# ML estimates

* triclinic PoSO4 in P-1, triclinic: ML-DD-r²SCANH with spin-orbit coupling DD-r²SCANH E_g(min. direct) − E_g(fundamental) 0.154 eV
* tetragonal Ra3CaMn8Sb8 in P-4m2, tetragonal: ML-r²SCAN hole effective mass along the c axis 2.71 mₑ
* tetragonal InCu2Pd6Au3 in I4/m, tetragonal: ML-r²SCAN 44 component of the elastic stiffness tensor in Voigt notation 72.1 GPa
* triclinic Li2NiAuF6 in P-1, triclinic: ML-r²SCAN B 54 GPa